Neural-network predictions for known or invented materials (not simulated directly):

ML-DFT (r2SCAN) gives GdNb$_{3}$Mo$_{2}$O$_{15}$ in #141 a mean linear thermal expansion at 300 K of 2.7 ppm/K.
ML-r2SCAN, quasi-harmonic to first order gives Li$_{5}$Si$_{3}$B$_{12}$ in #119 a mean linear thermal expansion at 300 K by r2SCAN of 10.5 10⁻⁶/K.